CuAlGeSe4 (I-4), at 300 K by ML-r2SCAN+rVV10 => κ$_{lat}$ without phonon-isotope scattering 6.9 W/m-K
ordered PbZr$_{0.25}$Ti$_{0.75}$O$_{3}$ (I4mm, #107), T = 300 K by ML-DFT-r2SCAN => κ$_{lat}$ without phonon-isotope scattering 2.21 W/m-K